Task: estimate the ML-r²SCAN result for AuLaS₈Sc₄ (space group #160).
Answer: mh* 2.01 m₀

Task: estimate the ML-r2SCAN and r2SCAN+rVV10 result for CsTlSe2 (space group Pmmn).
Answer: static εr 11.6

Task: estimate the ML-r2SCAN+rVV10 result for amorphous Nb52Ge25Ta23 oxide (remark: a learned potential made the glass).
Answer: formation energy per atom -2.63 eV per atom

Task: estimate the ML-r2SCAN+U result for Na₂O₄TiZn (space group #12).
Answer: modulus of rigidity 67 GPa